Values estimated by a neural network for real and hypothetical materials.

formula; space group; functional; result
monoclinic Dy2InP3; No. 9; ML-r2SCAN meta-GGA; ε_inf 11
orthorhombic Ti2Y2Te7; No. 57; ML-HSE06 hybrid DFT; ε_inf 14
orthorhombic Mo2YSr3N7; No. 17; ML-r2SCAN meta-GGA; optical dielectric constant calculated with r2SCAN 5.5
orthorhombic C2H6CsN4O4P; No. 43; ML-r2SCAN and r2SCAN+rVV10; ε_inf 2.5
rhombohedral RhFeBr6; No. 148; ML-r2SCAN meta-GGA; ε_inf 6.9
triclinic Tl6VGe2BiSO13; No. 1; ML-r2SCAN meta-GGA; optical dielectric constant calculated with r2SCAN 4.6
triclinic TaScMgO5; No. 2; ML-r2SCAN meta-GGA; ε_inf 4.0
trigonal Ag3LuO6; No. 152; ML-r2SCAN meta-GGA; optical dielectric constant calculated with r2SCAN 10
triclinic Sn4Be2Gd4B2O19; No. 1; ML-r2SCAN and HSE06; ε_inf 3.7
CdBeGe2N4; I-4; ML-HSE06 hybrid DFT; ε_inf 5.4
tetragonal PbCa3Se4; No. 96; ML-HSE06 hybrid DFT; ε_inf 7.0
Sc2MoO6; P321; ML-PBE0; ε_inf 4.8